an ML model of a learned potential gives a-Ga0.43S0.57 a density ρ of 3.41 g/cc.

an ML model of a dielectric-dependent hybrid + SOC predicts that PbZr0.5Sn0.5O3/BaTiO3 on SrZrO3(001) (remark: this method failed a lab check) has a conduction band offset ΔEc (positive if lower in PbZr0.5Sn0.5O3) of -0.73 eV.

ML-r2SCAN on a learned potential's paths predicts that magnesium vacancy migration in IrMg3O6 in R-3, #148 (ion charge: 2, path: the easiest) has a migration energy ΔEm of 1.12 eV.

ML-r2SCAN+rVV10 gives a-B0.44Ga0.29Al0.27O1.5 (remark: a learned potential made the glass) an E_form of -2.52 eV/atom.